amorphous Sb76Mg24 oxide
functional: ML-r2SCAN+rVV10
remark: a learned potential made the glass
energy of formation ΔE_f: -1.78 eV/atom

Li2CaGeO4 (I-42m, tetragonal), Sb_Ge center
functional: ML-r2SCAN with HSE06 band edges
remark: further charges may be stable
charge-state transition level (0/-1) referenced to the VBM: 4.43 eV